Task: estimate the ML-r²SCAN result for the titanium monoselenide–silicon (111) interface, with O segregated at the interface.
Answer: interfacial energy γ -0.52 J/m2

Q: What does ML-r²SCAN give for the MoNi₃–4H-SiC (0001) interface?
A: The interfacial energy γ is 1.39 J/m2.

Task: estimate the ML-r²SCAN result for the PdCu₃–boron arsenide (110) interface.
Answer: interfacial energy γ 1.25 J/m2

Q: What does ML-r²SCAN give for the niobium trialuminide–aluminum nitride (0001̄) interface?
A: The interfacial energy γ is 1.95 J/m2.

Q: What does ML-r²SCAN give for the ScGa₂–germanium (111) interface?
A: The interfacial energy γ is 0.41 J/m2.

Q: What does ML-r²SCAN give for the purple plague–gallium nitride (0001̄) interface?
A: The interfacial energy γ is 0.97 J/m2.

Q: What does ML-r²SCAN give for the hafnium nitride–AlGaAs₂ (001) interface?
A: The interfacial energy γ is 1.04 J/m2.

Task: estimate the ML-r²SCAN result for the Ta₃Sn–gallium nitride (101̄0) interface.
Answer: interfacial energy γ 1.12 J/m2

Task: estimate the ML-r²SCAN result for the ScZn–germanium (001) interface.
Answer: interfacial energy γ -0.55 J/m2

Q: What does ML-r²SCAN give for the IrGa–cadmium sulfide (0001) interface?
A: The interfacial energy γ is 0.68 J/m2.

Q: What does ML-r²SCAN give for the divanadium carbide–zinc oxide (0001) interface?
A: The interfacial energy γ is -1.43 J/m2.

Task: estimate the ML-r²SCAN result for the HfGa₂–silicon (111) interface, with Ga segregated at the interface.
Answer: interfacial energy γ 0.80 J/m2